Surrogate-model predictions for materials that may not exist (not first-principles results)

Formula & Space group & Functional & Remark & Result \\
\hline
Ba10N5Cl4F & R-3m & ML-r2SCAN+rVV10 & - & electron effective mass m* 0.71 m_e \\
Pnma GeSe(001) on P63/mmc WSe2(0001) & - & ML-r2SCAN+rVV10 & this method failed a lab check & W$_{sep}$ 0.28 J m⁻² \\
BeFe$_{2}$Ge$_{3}$Te$_{9}$ & P2$_{1}$, no. 4 & ML-r2SCAN+rVV10 & without LO-TO splitting & highest Γ-point phonon frequency 414 cm⁻¹ \\
Cs3Re2AgCI4 & P-42m & ML-r²SCAN & - & modulus of elasticity in shear 6.4 GPa \\